* GaCrAsO$_6$ [C2/m]: ML-PBEsol+U (remark: without LO-TO splitting) top zone-centre optical mode 782 cm-1
* K$_3$Sc$_2$BiSe$_3$S$_3$ [P$\bar{1}$]: ML-r2SCAN+rVV10 (remark: without LO-TO splitting) top zone-centre optical mode 312 cm-1
* HfSiF8 [Cccm]: ML-r2SCAN+rVV10 (remark: without LO-TO splitting) top zone-centre optical mode 863 cm-1
* BaLaCuTe$_2$Se [Cmcm]: ML-r2SCAN+rVV10 (remark: without LO-TO splitting) top zone-centre optical mode 178 cm-1
* LaIrSi$_2$ [Cmcm]: ML-r2SCAN (remark: without LO-TO splitting) top zone-centre optical mode 375 cm-1
* MnCoO$_3$ [P2$_1$/c]: ML-r2SCAN+U (remark: without LO-TO splitting) top zone-centre optical mode 673 cm-1
* Cs$_2$Cd$_3$S$_6$ [C2/c]: ML-r2SCAN+rVV10 (remark: without LO-TO splitting) top zone-centre optical mode 478 cm-1
* Mg$_6$RhAs$_4$ [P$\bar{1}$]: ML-r2SCAN (remark: without LO-TO splitting) top zone-centre optical mode 315 cm-1
* TlBS$_3$ [P6$_3$cm]: ML-r2SCAN (remark: without LO-TO splitting) top zone-centre optical mode 824 cm-1
* Rb$_2$TeSe$_4$ [C2/m]: ML-r2SCAN+rVV10 (remark: without LO-TO splitting) top zone-centre optical mode 250 cm-1
* Ca3Y2Sb4 [Pc]: ML-r2SCAN (remark: without LO-TO splitting) top zone-centre optical mode 214 cm-1
* Mn3Tl8GeCl8F8 [I4/mmm]: ML-r2SCAN+U (remark: without LO-TO splitting) top zone-centre optical mode 392 cm-1